ML-r²SCAN+rVV10 gives the (0 1 0) surface plane of NaAu4Ga2 (P21/c) a vacuum work function of 4.09 eV. ML-vdW-DF-cx predicts that the (1 0 -1) surface plane of TiTe3 (titanium tritelluride) (P21/m) has a vacuum work function of 4.70 eV.